These calculated values have been blurred a little, so none is exact.

The approximate HSE06 functional places the binding energy (positive if they attract) (Al_Y(0) + v_Y(0) → Al_Y–v_Y(0)) for the complex formed by a vacant Y site and substitutional Al on the Y site in cubic yttria (#206) (remark: the host may rearrange around Al_Y–v_Y(0)) at about 1.0 eV.
In the approximate PBE0 description of the complex formed by substitutional N on the O site and substitutional Ga on the Zr site in monoclinic zirconium dioxide (#14), the binding energy (positive if they attract) (Ga_Zr(-1) + N_O(+5) → Ga_Zr–N_O(+4)) is 2.7 eV.
Approximate HSE06 | Cl on Se's site next to interstitial H in zinc-blende ZnSe (F-43m) | binding energy (positive if they attract) (Fermi level at mid-gap) | 0.19 eV
Modelling the complex formed by an interstitial F atom and an interstitial C atom in silicon-I with approximate r2SCAN, one finds that the binding energy (positive if they attract) (C_i(-1) + F_i(+1) → C_i–F_i(0)) is about 1.71 eV.
System: Ti on Hf's site next to interstitial O in HfO2 (Pca21) (remark: the host may rearrange around O_i(+2)); functional: approximate PBE0; binding energy (positive if they attract) (Ti_Hf(0) + O_i(+2) → Ti_Hf–O_i(+2)): about 0.26 eV.
Next is an oxygen divacancy in tetragonal STO (remark: sensitive to the host's soft mode; the perfect host can distort, which the reference lacks; v_O–v_O(+4) may not be converged), where approximate HSE06 puts the binding energy (positive if they attract) (v_O(+2) + v_O(+2) → v_O–v_O(+4)) at -0.18 eV.
System: the complex formed by an interstitial H atom and the vacancy in cubic carbon (#227) (remark: v_C–H_i(-3) may not be converged); functional: approximate HSE06; binding energy (positive if they attract) (v_C(-2) + H_i(-1) → v_C–H_i(-3)): 4.70 eV.
The binding energy (positive if they attract) (N_O(-1) + P_Si(-1) → N_O–P_Si(-2)) that approximate r2SCAN assigns to the complex formed by substitutional P on the Si site and substitutional N on the O site in alpha-quartz silicon dioxide (#154) (remark: the host may rearrange around N_O–P_Si(-2)) is 0.23 eV.
Checked the approximate HSE06 binding energy (positive if they attract) (Ga_Si(0) + Ga_Si(0) → Ga_Si–Ga_Si(0)) for the complex formed by substitutional Ga on the Si site and substitutional Ga on the Si site in α-quartz silicon dioxide and got 0.67 eV.
For Hf on Al's site next to S on N's site in wurtzite AlN (P63mc), the approximate HSE06 binding energy (positive if they attract) (Fermi level at the valence band's top) is about -0.58 eV.
The table lists the approximate r2SCAN binding energy (positive if they attract) (O_i(-2) + O_i(-2) → O_i–O_i(-4)) for interstitial O next to interstitial O in HfO2 (Pca21) (remark: O_i–O_i(-4) may not be converged) as about 0.59 eV.
The approximate HSE06 value of the binding energy (positive if they attract) (O_N(-3) + v_N(-1) → O_N–v_N(-4)) for the complex formed by a vacant N site and substitutional O on the N site in β-silicon nitride (#176) (remark: the host may rearrange around O_N–v_N(-4); O_N–v_N(-4) may not be converged; the host may rearrange around O_N(-3); some electrons of O_N(-3) may be the host's own) is 0.69 eV.
The binding energy (positive if they attract) (Zr_Sc(+1) + v_Sc(0) → Zr_Sc–v_Sc(+1)) obtained with approximate PBE0 for the complex formed by a vacant Sc site and substitutional Zr on the Sc site in cubic scandia (#206) (remark: the host may rearrange around Zr_Sc–v_Sc(+1)) is about 0.39 eV.
The value we adopt for the approximate HSE06 binding energy (positive if they attract) (Fermi level at mid-gap) of the complex formed by substitutional Li on the Zn site and substitutional Li on the Zn site in wurtzite zinc(II) oxide (remark: Li_Zn probably holds its hole too weakly here) is -0.2 eV.
What does approximate HSE06 give for the binding energy (positive if they attract) (Fermi level at mid-gap) of the complex formed by substitutional P on the C site and substitutional F on the C site in 4H-silicon carbide (#186)? about 0.59 eV.
Approximate r2SCAN binding energy (positive if they attract) (Nb_Hf(-1) + S_O(-1) → Nb_Hf–S_O(-2)) for the complex formed by substitutional S on the O site and substitutional Nb on the Hf site in m-hafnia (remark: some electrons of Nb_Hf–S_O(-2) may be the host's own; a level of Nb_Hf–S_O may be missing): about 0.42 eV.
